1. Sr6BaSnB6O18 (space group R-3, #148), for T = 300 K: ML-r²SCAN median mean free path (MFP) of heat-conducting phonons 16.4 nm